Neural-network predictions for known or invented materials (not simulated directly)

ML-r2SCAN, quasi-harmonic to first order gives Y2Hf2GeBC (Ima2) a mean linear thermal expansion coefficient at room temperature from r2SCAN of 7 ×10⁻⁶ K⁻¹. ML-r2SCAN, quasi-harmonic to first order predicts that Hf4Cu2Sc3 (P-3m1) has a mean linear thermal expansion coefficient at room temperature from r2SCAN of 10 ×10⁻⁶ K⁻¹. ML-r2SCAN, quasi-harmonic to first order predicts that Co2Mg2P (P63/m) has a mean linear thermal expansion coefficient at room temperature from r2SCAN of 14 ×10⁻⁶ K⁻¹. ML-r2SCAN, quasi-harmonic to first order predicts that Sn3TiZrGe3O16 (P-1) has a mean linear thermal expansion coefficient at room temperature from r2SCAN of 4 ×10⁻⁶ K⁻¹.